Estimated by a model fitted to DFT

Ta (111) [Im-3m] grown on ZnAl2O4 (100) [Fd-3m] / ML-predicted r2SCAN+rVV10 (remark: this method failed a lab check: work of separation) / work of separation 3.5 J m⁻²
RuSi (110) [P213] grown on GdGaO3 (100) [Pnma] / ML-predicted r2SCAN+rVV10 / work of separation 1.5 J m⁻²
C2/c Bi2Ti4O11(20-1) on R-3m YOF(0001) / ML-predicted r2SCAN+rVV10 / work of separation 0.5 J m⁻²
Sc5Si3 (0001) [P63/mcm] grown on Al (110) [Fm-3m] / ML-predicted r2SCAN+rVV10 / work of separation 2.7 J m⁻²
Pm-3m VTc(100) on Im-3m Ra(100) / ML-predicted r2SCAN+rVV10 / work of separation 1.6 J m⁻²
Y2GeO5 (20-1) [C2/c] grown on ZnF2 (110) [P42/mnm] / ML-predicted r2SCAN+rVV10 / work of separation 1.2 J m⁻²
Fm-3m LaTe(100) on I-4 BPO4(100) / ML-predicted r2SCAN+rVV10 (remark: this method failed a lab check: work of separation) / work of separation 0.6 J m⁻²
LaZn (110) [Pm-3m] grown on GaSe (0001) [P-6m2] / ML-predicted r2SCAN+rVV10 (remark: this method failed a lab check: work of separation) / work of separation 0.7 J m⁻²
Pm-3m Sr3SnO(100) on I4/mmm In(101) / ML-predicted r2SCAN+rVV10 / work of separation 1.3 J m⁻²
ZrSi2 (021) [Cmcm] grown on MgI2 (0001) [P-3m1] / ML-predicted r2SCAN+rVV10 (remark: this method failed a lab check: work of separation) / work of separation 0.3 J m⁻²
Dy (10-10) [P63/mmc] grown on YRh2 (111) [Fd-3m] / ML-predicted r2SCAN+rVV10 / work of separation 3.3 J m⁻²
Cu2GeTe3 (010) [Imm2] grown on Cu2CdSiTe4 (110) [I-42m] / ML-predicted r2SCAN+rVV10 (remark: this method failed a lab check: work of separation) / work of separation 0.6 J m⁻²
BaTiO3 (11-20) [R3m] grown on MoO3 (100) [Pnma] / ML-predicted r2SCAN+rVV10 / work of separation 0.4 J m⁻²
LaZn (111) [Pm-3m] grown on KF (100) [Fm-3m] / ML-predicted r2SCAN+rVV10 (remark: this method failed a lab check: work of separation) / work of separation 0.4 J m⁻²
YMg (110) [Pm-3m] grown on Ga2O3 (01-12) [R-3c] / ML-predicted r2SCAN+rVV10 (remark: this method failed a lab check: work of separation) / work of separation 2.7 J m⁻²
P4/nmm HfSiS(001) on Fd-3m Y2Ti2O7(100) / ML-predicted r2SCAN+rVV10 (remark: this method failed a lab check: work of separation) / work of separation 1.2 J m⁻²
R-3m LiPb(11-20) on I41/amd Sn(110) / ML-predicted r2SCAN+rVV10 / work of separation 1 J m⁻²
Hf5Ge3 (10-10) [P63/mcm] grown on MoSe2 (0001) [P63/mmc] / ML-predicted r2SCAN+rVV10 (remark: this method failed a lab check: work of separation) / work of separation 1.5 J m⁻²
PdCoO2 (0001) [R-3m] grown on TaC (100) [Fm-3m] / ML-predicted r2SCAN+rVV10 / work of separation 4 J m⁻²
LaSF (001) [P4/nmm] grown on YNiBi (100) [F-43m] / ML-predicted r2SCAN+rVV10 / work of separation 1.1 J m⁻²
Nb5Se4 (100) [I4/m] grown on KZnF3 (110) [Pm-3m] / ML-predicted r2SCAN+rVV10 (remark: this method failed a lab check: work of separation) / work of separation 0.4 J m⁻²
Pm-3m VRh3(100) on Cmcm YSi(010) / ML-predicted r2SCAN+rVV10 / work of separation 3.3 J m⁻²
Nb3Ge (111) [Pm-3n] grown on CaMg2As2 (0001) [P-3m1] / ML-predicted r2SCAN+rVV10 (remark: this method failed a lab check: work of separation) / work of separation 2.2 J m⁻²
NiB (110) [Cmcm] grown on GaAs (100) [F-43m] / ML-predicted r2SCAN+rVV10 (remark: this method failed a lab check: work of separation) / work of separation 2 J m⁻²
ZrN (100) [Fm-3m] grown on TiH2 (101) [I4/mmm] / ML-predicted r2SCAN+rVV10 / work of separation 1.6 J m⁻²
Pd (110) [Fm-3m] grown on CrN (100) [Fm-3m] / ML-predicted r2SCAN+rVV10 (remark: this method failed a lab check: work of separation) / work of separation 2.5 J m⁻²
I4/mcm Ta2Ni(211) on P63/mmc Zr2InN(10-10) / ML-predicted r2SCAN+rVV10 / work of separation 2.7 J m⁻²
Pm-3m HfRu(111) on Pm-3m TmTl(111) / ML-predicted r2SCAN+rVV10 / work of separation 3.4 J m⁻²
V (110) coating on Ni2B (112) / ML-predicted r2SCAN+rVV10 (remark: this method has passed no lab check, and failed one on pairs that react) / work of separation 5.4 J m⁻²
Ag(111) on YTaO4(010) (M′-fergusonite structure) / ML-predicted r2SCAN+rVV10 (remark: this method failed a lab check: a work of adhesion's change between two substrates) / work of separation 0.6 J m⁻²
CoGe2 (201) [Cmce] grown on KLaTe2 (11-20) [R-3m] / ML-predicted r2SCAN+rVV10 (remark: this method failed a lab check: work of separation) / work of separation 0.8 J m⁻²
TbMg (110) [Pm-3m] grown on KH (110) [Fm-3m] / ML-predicted r2SCAN+rVV10 (remark: this method failed a lab check: work of separation) / work of separation 0.8 J m⁻²